Machine-learning estimates, not calculations

| Formula | Space group | Case | Functional | Remark | Result |
|---|---|---|---|---|---|
| diamond | - | Cu_i-Ni_i complex | ML-HSE06 | shallow levels aren't counted | transition level above valence band (+1/0) 2.61 eV |
| 2H-tungsten(IV) selenide | - | substitutional Ga impurity at the W site next to vanadium at an interstitial site | ML-estimated HSE06 | shallow levels aren't counted | transition level ε(0/-) measured from the VBM 0.67 eV |
| rhombohedral lanthanum aluminate | - | complex formed by a substitutional Zr impurity at the Al site and vanadium at an interstitial site | ML-estimated HSE06 | shallow levels aren't counted | (5+/4+) CTL above the VBM 0.82 eV |
| cubic Y2O3 | Ia-3 | Mg_Y-N_O pair | ML-estimated HSE06 | shallow levels aren't counted | position of the +3/+2 level above the VBM 1.64 eV |
| silicon | - | vacancy left by a missing Si atom and the Cr_i defect side by side | ML-predicted HSE06 | shallow levels aren't counted | energy of the +1/0 transition above the valence band top 0.27 eV |
| monoclinic HfO2 | P21/c | Lu_Hf substitutional defect paired with substitutional K on the Hf site at nearest-neighbour distance | ML-estimated HSE06 | shallow levels aren't counted | 0/-1 level relative to the VBM 1.16 eV |
| anatase TiO2 | - | Be interstitial as a nearest neighbour of K on the Ti sublattice | ML-predicted HSE06 | shallow levels aren't counted | +3/+2 level, VBM-referenced 0.9 eV |
| hexagonal GaN | - | complex of substitutional Zn on the Ga site and Ta occupying one Ga site at nearest-neighbour separation | ML-HSE06 | shallow levels aren't counted | E(+1/0) − E_VBM 2.96 eV |